ML estimates for real and hypothetical materials (not calculations)

Y5Sc3As8 (space group Fmm2), (100) surface by ML-r2SCAN → surface energy 0.71 J/m²
RbTe4 (1 0 0) (space group Pbcm, no. 57) by ML-r²SCAN+rVV10 → surface energy 0.25 J/m²